Estimates for ideal, clean interfaces

| formula | functional | remark | interfacial work of separation [J m⁻²] |
|---|---|---|---|
| Fm-3m Ir2P(110) on C2/m As2Te3(201) | surrogate r2SCAN+rVV10 | this method failed a lab check: work of separation | 1.57 |
| iron platinum (100) deposited on Ba2ZnSb2(010) | surrogate r2SCAN+rVV10 | this method failed a lab check: work of separation | 1.6 |
| nickel nitride (11-21) deposited on ruthenium diboride (100) | surrogate r2SCAN+rVV10 | - | 4.09 |
| monoclinic hafnium oxide (10-1) deposited on SrMg2Sb2(0001) | surrogate r2SCAN+rVV10 | - | 1 |
| P63/mcm Ti5Si3(10-10) on Fddd InOF(101) | surrogate r2SCAN+rVV10 | this method failed a lab check: work of separation | 3.52 |
| Pnma ZrGe(001) on P21/m TaSe3(001) | surrogate r2SCAN+rVV10 | - | 1.09 |
| R-3m Sb2Te2Se(0001) on Fm-3m Rb2SnCl6(111) | surrogate r2SCAN+rVV10 | - | 0.24 |
| Tl(0001) on SiO2(100) (rutile structure) | surrogate r2SCAN+rVV10 | this method failed a lab check: a work of adhesion's change between two substrates | 0.45 |
| Fm-3m TbAs(100) on P63/mmc C(0001) | surrogate r2SCAN+rVV10 | - | 0.15 |
| ruthenium aluminide (100) deposited on neodymium oxychloride (001) | surrogate r2SCAN+rVV10 | this method failed a lab check: work of separation | 0.89 |
| body-centered cubic tungsten(111) deposited on BaO2H2(001) | surrogate r2SCAN+rVV10 | this method failed a lab check: work of separation | 1.24 |
| protactinium nitride (111) deposited on vanadium monoboride (010) | surrogate r2SCAN+rVV10 | - | 4.3 |
| tantalum disilicide (0001) deposited on lithium hydroxide (001) | surrogate r2SCAN+rVV10 | this method failed a lab check: work of separation | 0.59 |
| Ti2AlC(0001) deposited on Ta4N5(100) | surrogate r2SCAN+rVV10 | - | 4.16 |
| Co2MnGe(110) deposited on LiTl(100) | surrogate r2SCAN+rVV10 | - | 2.01 |
| zirconium disilicide (021) deposited on Cr5B3(101) | surrogate r2SCAN+rVV10 | - | 4.22 |